Estimated by a model fitted to DFT

compound & symmetry & system & functional & binding energy (positive if they attract) (B_Si(0) + Sb_C(+1) → B_Si–Sb_C(+1)) [eV] \\
\hline
3C-SiC & F-43m & B on Si's site next to Sb on C's site & ML-estimated HSE06 & 1.81 \\